Estimated by a model fitted to DFT

With ML-r²SCAN+rVV10, we obtain for a rhombohedral Y6WO12 (11-20)/trigonal ZrS2 (0001) junction a work per unit area to separate the interface into two free surfaces of 0.5 J/m^2.

Calculations on Al(001) on YAlO3(100) (orthorhombic perovskite structure) with ML-r²SCAN+rVV10 (remark: this method failed a lab check: a work of adhesion's change between two substrates) yield a reversible work per unit area to separate the interface into two free surfaces of 1.4 J/m^2.

With ML-r²SCAN+rVV10, we obtain for a hexagonal TiB2 (10-11)/monoclinic TaSe3 (001) junction a work per unit area to separate the interface into two free surfaces of 1.4 J/m^2.

Calculations on P63/mmc Ru(0001) on Pm-3m RuAl(111) with ML-r²SCAN+rVV10 yield a work per unit area to separate the interface into two free surfaces of 4.7 J/m^2.

Calculations on a monoclinic Sr2Ru3O10 (10-1)/cubic AlP (100) junction with ML-r²SCAN+rVV10 (remark: this method failed a lab check: work of separation) yield a work per unit area to separate the interface into two free surfaces of 3.1 J/m^2.

Calculations on a tetragonal In (001)/cubic SrMg (100) junction with ML-r²SCAN+rVV10 yield a work per unit area to separate the interface into two free surfaces of 1.5 J/m^2.

With ML-r²SCAN+rVV10, we obtain for a tetragonal SnO2 (101)/rhombohedral CuRhO2 (10-14) junction a work per unit area to separate the interface into two free surfaces of 2.1 J/m^2.

With ML-r²SCAN+rVV10, we obtain for an orthorhombic KNbO3 (100)/tetragonal SrTiN2 (001) junction a work per unit area to separate the interface into two free surfaces of 0.6 J/m^2.